Estimates for ideal, clean interfaces

According to surrogate r2SCAN+rVV10, the NbTe4(100)/NbSe3(001) interface has a work per unit area to separate the interface into two free surfaces of 0.33 J m-2.